Bi(0001)–single-layer Sb2Te3 interface by ML-r2SCAN+rVV10 -> unrelaxed separation energy per unit area 0.34 J/m^2
monolayer GaS on WSi2(110) by ML-r2SCAN+rVV10 -> unrelaxed separation energy per unit area 0.63 J/m^2
MoSi2(110)–single-layer antimonene interface by ML-r2SCAN+rVV10 -> unrelaxed separation energy per unit area 1.38 J/m^2
monolayer BiOCl on In(001) by ML-r2SCAN+rVV10 -> unrelaxed separation energy per unit area 0.27 J/m^2
RuO2(110)–single-layer WSi2N4 interface by ML-r2SCAN+rVV10 -> unrelaxed separation energy per unit area 0.41 J/m^2
Y(10-10)–single-layer PdSe2 interface by ML-r2SCAN+rVV10 -> unrelaxed separation energy per unit area 6.04 J/m^2
Co(10-10)–single-layer SnSe interface by ML-r2SCAN+rVV10 -> unrelaxed separation energy per unit area 2.59 J/m^2
Sb(01-12)–single-layer BiOBr interface by ML-r2SCAN+rVV10 -> unrelaxed separation energy per unit area 0.27 J/m^2
IrO2(110)–single-layer PtSe2 interface by ML-r2SCAN+rVV10 -> unrelaxed separation energy per unit area 0.77 J/m^2
monolayer MoS2 on Pt3Sn(111) by ML-r2SCAN+rVV10 -> unrelaxed separation energy per unit area 0.94 J/m^2
NiSi2(111)–single-layer SnSe interface by ML-r2SCAN+rVV10 -> unrelaxed separation energy per unit area 0.98 J/m^2
Ir(110)–single-layer HfSe2 interface by ML-r2SCAN+rVV10 -> unrelaxed separation energy per unit area 1.63 J/m^2
monolayer SnSe2 on Pd(100) by ML-r2SCAN+rVV10 -> unrelaxed separation energy per unit area 2.59 J/m^2
Sn(101)–single-layer α-In2Se3 (octahedral In down) interface by ML-r2SCAN+rVV10 -> unrelaxed separation energy per unit area 0.48 J/m^2
monolayer WSSe (Se side down) on TiN(100) by ML-r2SCAN+rVV10 -> unrelaxed separation energy per unit area 0.55 J/m^2
graphite–single-layer MoTe2 interface by ML-r2SCAN+rVV10 -> unrelaxed separation energy per unit area 0.33 J/m^2
Pb(110)–single-layer SnS2 interface by ML-r2SCAN+rVV10 -> unrelaxed separation energy per unit area 0.53 J/m^2
ZrSiS–single-layer ZrNCl interface by ML-r2SCAN+rVV10 -> unrelaxed separation energy per unit area 0.24 J/m^2
monolayer MoSe2 on RuAl(110) by ML-r2SCAN+rVV10 -> unrelaxed separation energy per unit area 1.36 J/m^2
Ag(100)–single-layer PtS2 interface by ML-r2SCAN+rVV10 -> unrelaxed separation energy per unit area 0.91 J/m^2
monolayer SnSe on CoSi2(111) by ML-r2SCAN+rVV10 -> unrelaxed separation energy per unit area 0.94 J/m^2
monolayer Bi2Se3 on NiAl(110) by ML-r2SCAN+rVV10 -> unrelaxed separation energy per unit area 1.56 J/m^2
Al(110)–single-layer WSSe (Se side down) interface by ML-r2SCAN+rVV10 -> unrelaxed separation energy per unit area 0.48 J/m^2
monolayer SnS on Cu(110) by ML-r2SCAN+rVV10 -> unrelaxed separation energy per unit area 1.42 J/m^2